Machine-learning estimates, not calculations

[ML-predicted r2SCAN+rVV10] Cmcm ZrSi (010)/Fd-3m LaNi2 (111) junction: work of separation = 2.39 J/m²
[ML-predicted r2SCAN+rVV10] Pmmn Cu3Al (001)/Fd-3m LaRh2 (110) junction: work of separation = 3.03 J/m²